Surrogate-model predictions

When the YGa2 (11-20)/ThNi2 (0001) interface is calculated with estimated r²SCAN+rVV10, the work of separation is 3.7 J/m².